Neural-network predictions for possibly hypothetical materials (not simulated directly)

According to ML-DFT-r2SCAN, CaTmCdSbO6 (Pc) has an effective mass of electrons of 0.41 m_e.

At the ML-r2SCAN+rVV10 level, CdHf4Te8 (C2/m, monoclinic) shows a Drude plasma frequency of 2.58 eV.

According to ML-r2SCAN+rVV10, amorphous Ge54S30Se16 (remark: a learned potential made the glass) has a Young's modulus of 37.9 GPa.

At the ML-r2SCAN+rVV10 with HSE06 band edges level, a ZrSi2(021) [Cmcm]/Rb2PtS2(001) [Immm] stack (remark: this method failed a lab check) shows a Schottky barrier to the conduction band of 2.01 eV.

At the ML-DFT-r2SCAN level, V4PtAu5N2 (P-6m2, hexagonal) shows a Drude plasma frequency of 3.71 eV.

At the ML-r2SCAN with HSE06's shift level, amorphous Ge56Mo8S25Si11 (remark: a learned potential made the glass; this method failed a lab check) shows a predicted Tauc gap of 0.81 eV.

At the ML-r2SCAN+rVV10 level, Nd2AgTe2Se (Cc, monoclinic) shows a shear modulus G of 27.1 GPa.

According to ML-DFT-r2SCAN, the Ba2SH2(01-11) surface (P-3m1, trigonal) has an IP of 4.25 eV.

According to ML-DFT-r2SCAN, the neutral Zn vacancy in Zr4MoZn3 (Im-3m, cubic) (in the zinc-rich limit) has an energy of formation of 1.99 eV.

According to ML-DFT-r2SCAN, Cu4Ni3Sn8Pd (Pm-3n, cubic) has a predicted E_gap of 0.00 eV.

At the ML-HSEsol level, Cs16BaHg7I8Br24 (Cm, monoclinic) shows a predicted E_gap of 3.48 eV.

According to ML-r2SCAN+U, the LaTa3O9(100) surface (Pmmm, orthorhombic) (from the bulk band edges) has an IP of 6.66 eV.

At the ML-r2SCAN+rVV10 level, amorphous Si97N3 oxide (remark: a learned potential made the glass) shows a formation energy relative to the pure elements of -2.94 eV per atom.

According to an ML model of a dielectric-dependent hybrid + SOC, a LaYO3/PbZrO3 heterostructure, (001) orientation, at the in-plane lattice constant of SrZrO3 (remark: this method failed a lab check) has a CBM of PbZrO3 relative to LaYO3 of -2.71 eV.

At the ML-DFT-r2SCAN level, Zr3Ag on amorphous HfO2 with 2 O/nm² between them (remark: a learned potential made the glass; this method failed a lab check) shows an effective gate work function φ_m,eff of 3.57 eV.

According to ML-DFT-r2SCAN, YPdPt2Ga2 (P-3m1, trigonal) has a predicted E_gap of 0.00 eV.

At the ML-DFT-r2SCAN level, Ni3Sn5As8 (P-4m2, tetragonal) shows a Drude plasma frequency of 2.97 eV.

According to ML-DFT-r2SCAN, VCoSi on 3C-SiC(001) has a specific interfacial energy of 2.58 J m⁻².

At the ML-r2SCAN with HSE06's shift level, amorphous Co12Se62Te26 (remark: a learned potential made the glass; this method failed a lab check) shows a predicted Tauc gap of 1.00 eV.

According to ML-r2SCAN with hybrid band edges, amorphous Ba0.8Zr0.2O1.2 on 4H-SiC (remark: a learned potential made the glass; this method failed a lab check) has a CBM of Ba0.8Zr0.2O1.2 relative to 4H-SiC of -0.23 eV.

According to ML-DFT-r2SCAN, SnBiGd2O4N2H8 (P21/c, monoclinic) has a K_0 of 38.2 GPa.

According to ML-DFT-HSE06, PdTi5Te8 (R-3, rhombohedral) has a predicted E_gap of 0.00 eV.

According to ML-DFT-r2SCAN, the (100) surface of gehlenite (Ca2SiAl2O7) has a specific surface energy of 1.52 J m⁻².

According to an ML model of the study of a defect (r2SCAN, against HSE06's band edges), V on W's site in YWN3 (C2/c) (remark: further charges may be stable) has a defect formation energy E_f (E_F at midgap, most favorable chemical potentials) of 1.52 eV.

At the ML-r2SCAN on a learned potential's paths level, S migration by the vacancy mechanism in HfZrS4 (C2) (path: the easiest) shows an E_m of 1.54 eV.

At the ML-r2SCAN+rVV10 level, ML MoSSe (S side down) on a Rh(111) electrode shows an ideal work of separation (unrelaxed) of 1.65 J m⁻².

At the ML-DFT-r2SCAN level, the (20-1) surface of Ba3PdSn3 (C2/m) shows an electron work function of 2.13 eV.

According to ML-r2SCAN+rVV10, monolayer PdSe2 on NiSi2(110) has an ideal work of separation (unrelaxed) of 1.46 J m⁻².

According to ML-r2SCAN with HSE06 band edges, the O vacancy in Sr19CaSn3O28 (Aea2, orthorhombic) (remark: further charges may be stable) has an E(+/0) - E_VBM of 1.10 eV.

According to ML-r2SCAN+rVV10 with HSE06 band edges, Fm-3m Ag(111) on Fm-3m Li2Se(111), fit 2 (remark: this method failed a lab check) has a Schottky barrier to the conduction band of 1.78 eV.

At the ML-r2SCAN+rVV10 with HSE06 band edges level, BaO-ended BaZrO3(001) with a Mg(0001) overlayer shows a Schottky barrier to the conduction band of 0.92 eV.

According to ML-DFT-r2SCAN, Si2RuO6 (P42/mnm) has a shear modulus G of 182 GPa.